Surrogate-model predictions

crystal; method; remark; result
P63/mmc La(0001) on top of I-42d SiO2(101); estimated r2SCAN+rVV10; this method failed a lab check: work of separation; work of interfacial separation 2.71 J m⁻²
P-6m2 NbN(10-12) on C2/m Al2O3(100); estimated r2SCAN+rVV10; this method failed a lab check: work of separation; work of interfacial separation 2.36 J m⁻²
I41/a BaMoO4(001) on top of F-43m AlP(110); estimated r2SCAN+rVV10; -; work of interfacial separation 0.88 J m⁻²
Cmc21 MoP2(010) on top of Immm Nb3B4(101); estimated r2SCAN+rVV10; -; work of interfacial separation 3.24 J m⁻²
P-31c Ti3O(10-10) on top of Pm-3m ErMg(111); estimated r2SCAN+rVV10; -; work of interfacial separation 2.83 J m⁻²
Pm-3m ZrRu(100) on top of Fm-3m ZrB12(100); estimated r2SCAN+rVV10; -; work of interfacial separation 4.59 J m⁻²
P4/mmm CuAu(110) on top of C2/m NbSb2(001); estimated r2SCAN+rVV10; -; work of interfacial separation 2.58 J m⁻²
P4/mmm FePt(001) on Fd-3m ZnAl2S4(100); estimated r2SCAN+rVV10; this method failed a lab check: work of separation; work of interfacial separation 2.4 J m⁻²
I4/mmm In(110) on top of Fm-3m ZrC(100); estimated r2SCAN+rVV10; -; work of interfacial separation 1.62 J m⁻²
P63/mmc WSe2(0001) on top of Cm AlGa3N4(010) [wurtzite (11-20)]; estimated r2SCAN+rVV10; -; work of interfacial separation 0.4 J m⁻²
P63/mmc Ti(0001) on top of Cmcm YGe(010); estimated r2SCAN+rVV10; -; work of interfacial separation 3.19 J m⁻²
Os(0001) on tungsten carbide-type MoC(10−10); estimated r2SCAN+rVV10; this method has passed no lab check, and failed one on pairs that react; work of separation (WoS) 5.39 J m⁻²
Pnma SrNbO3(010) on top of Fm-3m NbN(100); estimated r2SCAN+rVV10; -; work of interfacial separation 1.73 J m⁻²
F-43m TiNiSn(110) on top of I-42d CdSnAs2(100); estimated r2SCAN+rVV10; -; work of interfacial separation 1.86 J m⁻²
R-3c Ni3C(11-23) on Fm-3m Ir(111); estimated r2SCAN+rVV10; -; work of interfacial separation 4.76 J m⁻²
P63/mmc Co(0001) on top of Pnma MoO3(100); estimated r2SCAN+rVV10; this method failed a lab check: work of separation; work of interfacial separation 1.44 J m⁻²
Pm-3m NdCd(100) on top of P-3m1 HfTe2(0001); estimated r2SCAN+rVV10; -; work of interfacial separation 1.48 J m⁻²
I4/mmm In(001) on top of P-421m AgYTe2(100); estimated r2SCAN+rVV10; this method failed a lab check: work of separation; work of interfacial separation 0.55 J m⁻²
Fm-3m HoAs(100) on top of F-43m InSb(100); estimated r2SCAN+rVV10; this method failed a lab check: work of separation; work of interfacial separation 0.73 J m⁻²
Fm-3m YB12(100) on top of Fm-3m ThGe(100); estimated r2SCAN+rVV10; -; work of interfacial separation 2.52 J m⁻²
P-6m2 NbN(10-12) on top of F-43m AlAs(110); estimated r2SCAN+rVV10; this method failed a lab check: work of separation; work of interfacial separation 2.98 J m⁻²
Cmc21 Sr2Nb2O7(010) on P-43m Cu3NbSe4(110); estimated r2SCAN+rVV10; -; work of interfacial separation 0.64 J m⁻²
Pm-3m YZn(100) on top of R-3m NaLuS2(0001); estimated r2SCAN+rVV10; this method failed a lab check: work of separation; work of interfacial separation 0.65 J m⁻²
Fm-3m Ir(100) on top of Fm-3m BaS(100); estimated r2SCAN+rVV10; this method failed a lab check: work of separation; work of interfacial separation 1.63 J m⁻²